According to ML-r²SCAN with HSE06 band edges, a fluorine dopant on an oxygen site (F_O) in IrCaO4 (space group No. 60) (in the growth that favours it most) (remark: further charges may be stable) has a formation energy with Fermi level in mid gap of 0.46 eV. At the ML-r²SCAN level, Sn4Hf9C6 (space group No. 166) shows an estimated band gap of 0.00 eV. According to ML-r²SCAN+rVV10, Cd14AlTiLiGeSe20 (space group No. 2) has a mean lattice thermal conductivity with one isotope of each element at 300 K by the Boltzmann equation in r2SCAN of 1.03 W/(m K). According to ML-r²SCAN, the Rh3Se8/c-BN(110) contact has an interface energy of 3.57 J/m². According to ML-r²SCAN+rVV10 with HSE06 band edges, cubic ScN(100)/rhombohedral LaAlO3(0001) has a valence offset (film less substrate) of 3.48 eV. According to ML-r²SCAN0, magnesium gallate (space group No. 148) has a static permittivity of 6.53. At the ML-r²SCAN level, the VCeC2 (111) surface (space group No. 62) shows a surface energy of 1.75 J/m2. According to ML-HSE06 + SOC, a Ge0.625Si0.375/Si heterostructure, coherently strained to (001)-oriented In0.375Ga0.625As (remark: this method failed a lab check) has an electron barrier from the first layer into the second of -0.42 eV. According to ML-r²SCAN+rVV10, amorphous Al0.51Si0.31Sr0.18Ox (remark: a learned potential made the glass) has a density of 3.05 g/cm³. At the ML-r²SCAN with HSE06 band edges level, Au3Cu on ZnO(0001) (remark: this method failed a lab check) shows an electron barrier of 0.18 eV. At the ML-r²SCAN level, parapierrotite (TlSb5S8) shows a bulk modulus of 18.0 GPa. At the ML-r²SCAN with HSE06 band edges level, Mg on Sc's site in La2YScSe6 (space group P21/c) (remark: further charges may be stable) shows a transition level above valence band (0/-1) of 0.05 eV. At the ML-r²SCAN level, the AlBa3Sb3 (001) surface (space group No. 64) shows an ionization energy of 3.30 eV. According to ML-r²SCAN on a learned potential's paths, oxygen vacancy hopping in CrNb2RbIO11 (space group No. 5) (ion charge: -2, path: the easiest) has a migration barrier of 0.98 eV. At the ML-r²SCAN+rVV10 level, a Ru(11-20) contact to GaSe monolayer shows a unrelaxed work of separation of 1.56 J/m². At the ML-r²SCAN level, Ir4Fe3Si (space group No. 166) shows a phonon-limited resistivity at 300 K of 31.1 μΩ cm. According to ML-r²SCAN+rVV10 with HSE06 band edges, the interface between Al(111) and ilmenite-structured ZnTiO3(0001) has an electron barrier of 0.95 eV. At the ML-r²SCAN+rVV10 with HSE06 band edges level, Pm-3n Mo3Ge(100) on C2221 BaNb2O6(021) (remark: this method failed a lab check) shows an electron barrier of 0.30 eV. According to ML-r²SCAN, Mn2CoSnC (space group P4/mmm) has an estimated band gap of 0.00 eV. At the ML-r²SCAN level, Ni6Ge3Sb (space group Pmc21) shows a plasma frequency of 3.61 eV. At the ML-r²SCAN+rVV10 level, BaAsS3 (space group No. 14) shows a shear modulus of 13.5 GPa. According to ML-HSE06, TlAl5S8 (space group C2/m) has an estimated band gap of 3.35 eV. At the ML-HSE06 + SOC level, Zn0.375Cd0.625Se/GaP on GaSb(001) (remark: this method failed a lab check) shows a hole barrier from the first layer into the second of -0.77 eV. According to ML-r²SCAN+rVV10, amorphous Zn64Ti17Sn11Si8 oxide (remark: a learned potential made the glass) has a formation energy of -2.10 eV/atom.